1. triclinic Fr2BeB14H20 (space group P-1): ML-r2SCAN meta-GGA static k value 4.5
2. tetragonal AlCrSbO6 (space group P4_2nm): ML-r²SCAN+U and HSE06 static k value 18
3. triclinic Na3Li2Sn3Ti4O12 (space group P-1): ML-r²SCAN+U static k value 22
4. orthorhombic K3PS4 (space group Pnma): ML-r²SCAN and r²SCAN+rVV10 static k value 7
5. Pr2Sn2O7 pyrochlore: ML-r2SCAN meta-GGA static k value 16
6. MnTi4(AsO4)6 (space group R-3): ML-r²SCAN+U and HSE06 static k value 14
7. triclinic Li6Cr2O7 (space group P-1): ML-r²SCAN+U and HSE06 static k value 15
8. MgCdSn2P4 (space group I-4): ML-r2SCAN meta-GGA static k value 12
9. monoclinic Cu2(OH)3Br (space group P2_1/m): ML-r²SCAN+rVV10 and HSE06 static k value 7
10. orthorhombic C3H6KO7P (space group P2_12_12_1): ML-r2SCAN meta-GGA static k value 4.6
11. monoclinic K2Zr4O9 (space group C2/m): ML-HSE06 hybrid DFT static k value 14
12. orthorhombic Ba2OSe (space group Pmmn): ML-r2SCAN meta-GGA static k value 19
13. triclinic In2Fe2SiGeO6 (space group P-1): ML-r²SCAN+U, with HSE06's ε∞ static k value 14
14. CsAuTe (space group R-3): ML-r²SCAN and r²SCAN+rVV10 static k value 8
15. trigonal CdZnCo2F8 (space group P-31m): ML-r²SCAN+U and HSE06 static k value 7
16. monoclinic Ag6Cl5F (space group C2/m): ML-r²SCAN and HSE06 static k value 10